Surrogate-model predictions

With surrogate r²SCAN+rVV10, we obtain for bismuth oxyiodide (001)/gold(I) bromide (001) a separation work of 0.25 J m-2.
Calculations on Pnma Cr3C2(001) on Fm-3m Rh2P(100) with surrogate r²SCAN+rVV10 yield a separation work of 5.49 J m-2.
Calculations on dizirconium silicide (101)/silver gallium sulfide (110) with surrogate r²SCAN+rVV10 (remark: this method failed a lab check: work of separation) yield a separation work of 2.26 J m-2.
Calculations on Fm-3m ScSe(100) on F-43m CdS(100) with surrogate r²SCAN+rVV10 (remark: this method failed a lab check: work of separation) yield a separation work of 0.93 J m-2.
With surrogate r²SCAN+rVV10, we obtain for C2/m Ni3Sn4(100) on R-3m RbTbS2(0001) (remark: this method failed a lab check: work of separation) a separation work of 0.41 J m-2.
Calculations on P63/mmc V2GaC(0001) on I4/mmm WSi2(110) with surrogate r²SCAN+rVV10 yield a separation work of 5.23 J m-2.
With surrogate r²SCAN+rVV10, we obtain for copper dialuminide (211)/B13C2(0001) a separation work of 3.29 J m-2.
Calculations on TaIr3(111)/Mo5Ge3(101) with surrogate r²SCAN+rVV10 yield a separation work of 4.7 J m-2.
With surrogate r²SCAN+rVV10, we obtain for molybdenum(110) on top of rhenium diboride-type rhenium diboride (11−20) (remark: this method has passed no lab check, and failed one on pairs that react) an ideal work of separation (W_sep) of 5.59 J m-2.
With surrogate r²SCAN+rVV10, we obtain for yttrium dodecaboride (111)/MgSe2(100) (remark: this method failed a lab check: work of separation) a separation work of 1.23 J m-2.
With surrogate r²SCAN+rVV10, we obtain for Fm-3m YSb(100) on I4/mmm BaO2(001) (remark: this method failed a lab check: work of separation) a separation work of 0.73 J m-2.
Calculations on gold(111) on top of B-terminated rhombohedral MoB2-type molybdenum diboride (0001) with surrogate r²SCAN+rVV10 (remark: this method has passed no lab check, and failed one on pairs that react) yield an ideal work of separation (W_sep) of 2.44 J m-2.
With surrogate r²SCAN+rVV10, we obtain for magnesium(0001)/lithium antimonide (111) (remark: this method failed a lab check: work of separation) a separation work of 0.61 J m-2.
Calculations on zirconium monosilicide (010)/Cu2CdGeTe4(001) with surrogate r²SCAN+rVV10 (remark: this method failed a lab check: work of separation) yield a separation work of 1.25 J m-2.
With surrogate r²SCAN+rVV10, we obtain for W(110) on B-ended VB2(0001) (aluminium diboride structure) (remark: this method has passed no lab check, and failed one on pairs that react) an ideal work of separation (W_sep) of 5.56 J m-2.
Calculations on scandium diboride (10-11)/neodymium monotelluride (100) with surrogate r²SCAN+rVV10 yield a separation work of 1.69 J m-2.
With surrogate r²SCAN+rVV10, we obtain for InGaAs2(100) [zincblende (110)]/ruthenium diselenide (100) a separation work of 1.1 J m-2.
With surrogate r²SCAN+rVV10, we obtain for P42/mnm CoGa3(001) on Fm-3m ThSe(100) a separation work of 2.23 J m-2.
Calculations on Nb3Se4(10-10)/strontium yttrium oxide (001) with surrogate r²SCAN+rVV10 (remark: this method failed a lab check: work of separation) yield a separation work of 1.59 J m-2.
With surrogate r²SCAN+rVV10, we obtain for Pnma LaRhO3(100) on F-43m GaAs(110) a separation work of 1.79 J m-2.
With surrogate r²SCAN+rVV10, we obtain for tin tungstate (010)/copper cadmium tin sulfide (103) a separation work of 0.45 J m-2.
With surrogate r²SCAN+rVV10, we obtain for nickel(II) sulfide (11-20)/Ca4P2O(001) (remark: this method failed a lab check: work of separation) a separation work of 1.21 J m-2.
Calculations on CuAu3(100)/hexagonal niobium nitride (10-10) with surrogate r²SCAN+rVV10 yield a separation work of 2.19 J m-2.
With surrogate r²SCAN+rVV10, we obtain for Sr(001) on Mo2N(001) (anti-anatase structure) (remark: this method has passed no lab check, and failed one on pairs that react) an ideal work of separation (W_sep) of 1.62 J m-2.